Calculated results with some random noise added

compound & space group & case & functional & remark & result \\
\hline
HZO & Pc & ($\mathrm{N_{O}}$ + $\mathrm{Al_{Zr}}$) complex, alloy with ordered site occupancy & approximate HSE06 & the host may rearrange around Al_Zr–N_O(+4) & ε(+4/+3) − E$_{v}$ 1.57 eV \\
silicon & - & ($\mathrm{C_{i}}$ + $\mathrm{Al_{Si}}$) complex & approximate HSE06 & Al_Si–C_i can rearrange into a lower defect & binding energy E$_{b}$ for ($\mathrm{Al_{Si}}$-$\mathrm{C_{i}}$)$^{-1}$ from $\mathrm{Al_{Si}}^{-1}$ + $\mathrm{C_{i}}^{0}$ (isolated defects minus complex) 0 eV \\
bixbyite indium oxide & Ia$\bar{3}$ & ($\mathrm{Ga_{In}}$ + $\mathrm{C_{O}}$) complex & approximate HSE06 & the host may rearrange around C_O(+4) & binding energy E$_{b}$ for ($\mathrm{C_{O}}$-$\mathrm{Ga_{In}}$)$^{+4}$ from $\mathrm{C_{O}}^{+4}$ + $\mathrm{Ga_{In}}^{0}$ (isolated defects minus complex) 1.43 eV \\
ruthenium & - & diffusion of the $\mathrm{Ag_{Ru}}$-$\mathrm{V_{Ru}}$ complex & approximate r2SCAN & - & barrier to long-range migration in three dimensions 3.22 eV \\
baddeleyite-type hafnium oxide & - & ($\mathrm{Zr_{Hf}}$ + $\mathrm{Sc_{Hf}}$) complex & approximate HSE06 & - & binding energy E$_{b}$ for Fermi energy at mid-gap (isolated defects minus complex) 0.1 eV \\
zinc telluride & - & O interstitial migration, -2 charge state & approximate r2SCAN & - & barrier to long-range migration in three dimensions 1.78 eV \\
zinc selenide & - & ($\mathrm{H_{i}}$ + $\mathrm{N_{Se}}$) complex & approximate HSE06 & - & binding energy E$_{b}$ for ($\mathrm{N_{Se}}$-$\mathrm{H_{i}}$)$^{0}$ from $\mathrm{N_{Se}}^{-1}$ + $\mathrm{H_{i}}^{+1}$ (isolated defects minus complex) 2.94 eV \\
calcium fluoride & Fm$\bar{3}$m & ($\mathrm{V_{F}}$ + $\mathrm{Y_{Ca}}$) complex & approximate HSE06 & - & binding energy E$_{b}$ for ($\mathrm{Y_{Ca}}$-$\mathrm{V_{F}}$)$^{-1}$ from $\mathrm{Y_{Ca}}^{0}$ + $\mathrm{V_{F}}^{-1}$ (isolated defects minus complex) 0.37 eV \\
gallium nitride & - & ($\mathrm{V_{N}}$ + $\mathrm{In_{Ga}}$) complex & approximate HSE06 & - & ε(+2/+1) − E$_{v}$ 0.31 eV \\
zinc-blende SiGe & - & ($\mathrm{Sb_{Si}}$ + $\mathrm{B_{Ge}}$) complex, alloy with ordered site occupancy & approximate HSE06 & - & binding energy E$_{b}$ for Fermi energy at the conduction band edge (isolated defects minus complex) 0.57 eV \\
indium phosphide & - & ($\mathrm{Sn_{In}}$ + $\mathrm{C_{P}}$) complex & approximate HSE06 & - & binding energy E$_{b}$ for Fermi energy at mid-gap (isolated defects minus complex) 0.71 eV \\
β-silicon nitride & - & ($\mathrm{Ge_{Si}}$ + $\mathrm{B_{Si}}$) complex & approximate HSE06 & - & binding energy E$_{b}$ for ($\mathrm{B_{Si}}$-$\mathrm{Ge_{Si}}$)$^{-1}$ from $\mathrm{B_{Si}}^{-1}$ + $\mathrm{Ge_{Si}}^{0}$ (isolated defects minus complex) 0.13 eV \\
IGZO & P2/m & ($\mathrm{Si_{Ga}}$ + $\mathrm{Ga_{Zn}}$) complex, alloy with ordered site occupancy & approximate HSE06 & - & binding energy E$_{b}$ for neutral pair from neutral constituents (isolated defects minus complex) -0.37 eV \\
aluminum arsenide & - & ($\mathrm{V_{As}}$ + $\mathrm{Be_{Al}}$) complex & approximate HSE06 & - & ε(+2/0) − E$_{v}$ 0.28 eV \\
Ti & P63/mmc & Pd migration by the vacancy mechanism, hcp, on Ti's site, paired with a vacancy of Ti & approximate r2SCAN & - & E$_{mig}$ within the (0 0 1) plane 0.83 eV \\
4H-silicon carbide & - & ($\mathrm{S_{C}}$ + $\mathrm{N_{C}}$) complex & approximate HSE06 & - & ε(+1/0) − E$_{v}$ 3.32 eV \\